Neither calculated nor measured, every value below is a machine-learned model's estimate of what the named method would find. Some random noise has been added.

Based on estimated HSE06, the binding energy for neutral defects (> 0 is attractive) for a scandium dopant on a silicon site next to silver in an interstitial position in zinc-blende SiGe (ordered alloy) is estimated at about 1.7 eV.
Going by estimated r²SCAN+rVV10, the work of separation (relaxed separated slabs minus the joined interface, per unit area, with the impurity on its preferred side) for the Nb(110)-on-Si-terminated X1 oxyorthosilicate-structured La₂SiO₅(010) interface carrying chlorine at a coverage of 1/4 ML (remark: this method failed a lab check: a work of adhesion's change between two substrates) should be 0.5 J m-2.
Within the estimated HSE06 approximation, the binding energy (positive if they attract) (between neutral defects) for a hafnium interstitial defect paired with a selenium dopant on a nitrogen site (Hfᵢ–Se_N) in beta-Si₃N₄ takes the value -0.4 eV.
We report the estimated r2SCAN relaxed separation work (lower of the values for leaving the impurity on the film or on the substrate) for the Pt(111)-on-CuAl2-structured Ni₂B(101) interface carrying chlorine impurities at 9.4e14 cm⁻² (remark: not checked against measurements) as 0.57 J m-2.
When P on Ge's site next to Pd on Si's site in zinc-blende SiGe (F-43m, an ordered alloy) is treated with estimated HSE06, the binding energy (positive if they attract) (between neutral defects) is 2.1 eV.
The estimated HSE06 number for the binding energy of the complex (neutral pair from neutral constituents, energy cost of separating the pair) of sulfur replacing nitrogen adjacent to a nitrogen interstitial in β-silicon nitride is 3.5 eV.
Result for a film of Sc(0001) on TaN-terminated ε-Fe2N-structured Ta₂N(11-21) with fluorine at a coverage of 0.45 ML at the interface (remark: not checked against measurements), estimated r2SCAN level, relaxed separation energy per unit area: 2.5 J m-2.
